Compound; Functional; Remark; Result
amorphous silicon scandium yttrium oxide (Si0.47Sc0.34Y0.19O1.735); ML-r²SCAN; a learned potential made the glass; estimated E_gap (incl. tail states) 4.4 eV
a-Te-Se-Sb-Al (30 at.% Se, 25 at.% Sb and 6 at.% Al, balance Te); ML-r2SCAN+D3; a learned potential made the glass; estimated E_g excluding tail states 1.1 eV